# Approximate values from a learned model for real and hypothetical materials

We ran ML-r²SCAN on a neutral vacant Zr site in CuNiZr [Pnma] (μ_Zr at the Zr-rich limit) and found that its change in net magnetic moment is 0.00 Bohr magnetons. When Br6InLiZr [P-1] is calculated with ML-r2SCAN+U shifted to the HSE06 gap, the predicted onset–gap separation (E_onset − E_gap) is 0.170 eV. We ran ML-r2SCAN+rVV10 with HSE06 band edges on the CoGe2(110) (Cmce)/RbCaF3(100) (Pm-3m) interface (remark: this method failed a lab check) and found that its p-SBH is 5.31 eV. We ran ML-r²SCAN on CaCu7O8 [P3m1] and found that its energy separation between the two highest valence bands is 0.006 eV. We ran ML-r2SCAN+U on Mg9V4In3O20 [Cmcm] and found that its energy of the lowest non-ferromagnetic order relative to the ferromagnetic state is -5 meV per magnetic atom. We ran ML-r2SCAN+rVV10 on GaMnSe7Y3 [P6_3] (at T = 300 K) and found that its specific-heat-weighted anharmonic phonon linewidth in percent of frequency is 2.53. We ran ML-r²SCAN on BaCu2O8P2 [P1] and found that its net spin moment is 0.001 μ_B/atom. When CeVF6 [Fm-3m] is calculated with ML-r2SCAN+U, the E(VB) − E(VB−1) in the spin channel of the valence-band maximum is 0.010 eV. When Nb2RhRuTa4 [P-62m] is calculated with ML-r²SCAN, the absorptive part ε2 of the interband dielectric function averaged from 800 to 2500 nm is 56.5. When Al2Ca3Sb4 [C2/c] is calculated with ML-r2SCAN+rVV10, the predicted direct gap Eg,dir with spin-orbit coupling included is 0.68 eV. When Ru4Si2SnSrV2 [Fm-3m] is calculated with ML-r²SCAN, the F_vib(1000 K) is -335 meV atom⁻¹. We ran ML-r²SCAN on Co3Mn21U8 [I4/mmm] and found that its DOS spin polarization at EF is -30 %. When GaIn6Pd2 [Immm] is calculated with ML-r²SCAN, the interband imaginary permittivity ε″ at 2 eV is 23.3. We ran ML-r²SCAN on CaGa2GeO6 [C2] and found that its maximum effective transverse piezoelectric coefficient e31,f is 0.42 C m⁻². When CdTe3Zn2 [Cc] is calculated with ML-r2SCAN+rVV10 and r2SCAN, the maximum piezoelectric strain constant in shear is 1.29 pC/N. When As8Pt4Se3S21 [C2/c] is calculated with ML-HSE, the sub-bandgap reflectance is 0.228.